# Approximate values from a learned model (not calculations)

With ML-HSEsol, we obtain for Ca₂La₄SiO₉ in No. 13 a predicted bandgap energy of 2.2 eV.
With an ML model of an optimally tuned hybrid with spin-orbit coupling, we obtain for Mg₃₂GeC₁₅ in No. 229 a predicted bandgap energy of 1.0 eV.